V (space group Im-3m), dilute Ge solute by ML-DFT (r2SCAN) → solution enthalpy referenced to the pure solute element -1.35 eV
Fe2ZnAl3 (space group P4/mmm, No. 123), (112) surface plane by ML-DFT (r2SCAN) → workfunction 4.45 eV
Mg3Cu4Ge4 (space group Immm, No. 71) by ML-DFT (r2SCAN) → incompressibility 90 GPa
NaCl(100) (Fm-3m) grown on Pb2O3(10-1) (P21/c) by ML-r²SCAN+rVV10 with HSE06 band edges → ΔEv (film relative to the substrate) -1.20 eV
KTlRe2O8 (space group Pnma, No. 62), neutral Tl vacancy defect, Tl-rich growth conditions by ML-DFT (r2SCAN) → formation energy E_f 3.38 eV
CaSnO3(10-14) (R-3) grown on SnO2(100) (P42/mnm), coincidence cell 2 by ML-r²SCAN+rVV10 with HSE06 band edges → ΔEv (film relative to the substrate) 0.07 eV
BaCd2Si2O7 (space group Cmcm), O vacancy by ML-DD-RSH-CAM (remark: further charges may be stable) → (0/1+) donor level above the valence band 3.78 eV
Se-As-Te glass (28 at.% As and 23 at.% Te, balance Se) by an ML model of a learned potential → mass density ρm 4.66 g/cm^3
solid solution of potassium in platinum at a temperature of 400 K by ML-DFT (r2SCAN) → Gibbs free energy of grain boundary segregation -1.37 eV
MoNi4Rh (space group F-43m, No. 216), (100) surface plane by ML-DFT (r2SCAN) → workfunction 4.90 eV
LiCu (space group P-6m2, No. 187), (0001) surface plane by ML-r²SCAN+rVV10 → workfunction 2.69 eV
KErMo2O8 (space group Pbcn, No. 60) by an ML model of an optimally tuned hybrid with spin-orbit coupling (remark: 4f levels left out) → predicted band gap Eg 6.27 eV
Si0.558C0.442:H glass (14 at.% H, mass density 2.130 g cm⁻³) by ML-DFT (r2SCAN) (remark: a learned potential made the glass) → εs 9.8
Cu2Mg3Au (space group Fmm2, No. 42), (110) surface plane by ML-DFT (PBEsol) → surface energy 1.10 J m⁻²
tin titanium tungsten oxide glass (Ti/(Sn+Ti+W) = 0.2, W/(Sn+Ti+W) = 0.17) by ML-r²SCAN with HSE06's shift (remark: a learned potential made the glass; this method failed a lab check) → predicted band gap energy by the Tauc method 3.58 eV
Cs2CaNb6Cl18 (space group R-3) by ML-hybrid DFT (HSE06) → predicted band gap Eg 1.65 eV
Nb2P4O15 (space group P321, No. 150) by ML-DFT (r2SCAN) → hole effective mass 9.7 mₑ
La2Pd5Bi3 (space group Cmc21, No. 36) by ML-r²SCAN+rVV10 → predicted band gap Eg 0.00 eV
Mn (space group P63/mmc), dilute Zn solute by ML-DFT (r2SCAN) → solution enthalpy referenced to the pure solute element -0.19 eV
BaSb2O6 (barium metaantimonate) (space group P-31m, No. 162) by ML-DFT (r2SCAN) (remark: without LO-TO splitting) → highest-frequency Γ mode without LO–TO splitting 667 1/cm
Ag6US6 (space group C2, No. 5) by ML-r²SCAN+rVV10 → hole effective mass 1.51 mₑ
TiTe2–single-layer Bi2Te3 interface by ML-r²SCAN+rVV10 with HSE06 band edges (remark: this method failed a lab check) → n-SBH -0.08 eV
β-Al0.75In0.5Ga0.75O3/β-Al0.75Ga1.25O3 heterojunction (substrate: β-AlIn0.25Ga0.75O3(010)) by an ML model of a dielectric-dependent hybrid with spin–orbit coupling (remark: this method failed a lab check) → ΔEv (first layer relative to the second layer) 0.04 eV
amorphous As58Al27La15 oxynitride with 39% N by an ML model of a learned potential → mass density ρm 4.44 g/cm^3